{"compound": "GaF₃(101̄4) deposited on Ca₂Si(011), lattice match 2", "method": "ML-r2SCAN+rVV10 with HSE06 band edges", "valence-band edge of GaF₃ above that of Ca₂Si [eV]": -6.57}